Estimates, from a fitted model

Columns: ML-estimated fusion temperature [K]; ML-estimated compression modulus [GPa]
Zr0.25Hf0.75C0.87 is 3714, 228
RbCdI3 is 664, 14.9
SeF6 is 154, 6.9
Rb6Y2Sb3Cl12F15 is 619, 16.2
SbF5 is 374, 14.2
Cs5CaPbI9 is 841, 10.3
K3LaCl6 is 939, 17.4
K2Li5F7 is 1038, 48.2
Cs4HgI6 is 730, 9.8
AsSF5 is 291, 9.7
CsKAlBF8 is 756, 26.9
Pb2.64Ge0.36O4 is 1028, 42.3
H5C4S3N5 is 337, 8.8
MoO is 1887, 228
La9Gd2Cd6Ga15 is 1360, 66
FeSb is 1295, 84
SbBr5 is 317, 7.8
Er3Si6Ge2 is 1339, 92
K3GdBr6 is 949, 15.7
LuCd is 1484, 68
CsBe4As3 is 1673, 49.8
Pr2Pt7 is 2129, 170
Na2MnF4 is 1042, 56
Sc26Ru8In9 is 1433, 92
SnS1.12Se0.88 is 931, 31.8
Br3Lu is 1227, 17.7
LuRhSn is 1871, 121
Cs2SeBr6 is 899, 14.1
Rb1.86Cs0.14TeBr6 is 969, 14.8
Pt(SeO4)2 is 755, 37.1
Na3In2Cl9 is 637, 15.0
Li6TlGe2SbS9 is 923, 34.7